Estimated by a model fitted to DFT

Within ML-r2SCAN+rVV10, CuInS2(101) on a Sr2ZnN2(001) substrate is found to have a work of separation of 0.59 J/m².
Ag(001) deposited on NaTaO3(001) (orthorhombic perovskite type) was studied in ML-r2SCAN+rVV10 (remark: this method failed a lab check: a work of adhesion's change between two substrates), where its work of separation equals 0.65 J/m².
Within ML-r2SCAN+rVV10, HfN(100) on a Zr5Te4(110) substrate is found to have a work of separation of 1.25 J/m².
P63/mmc Cd(0001) on R-3c Ni3C(11-23) was studied in ML-r2SCAN+rVV10, where its work of separation equals 2.55 J/m².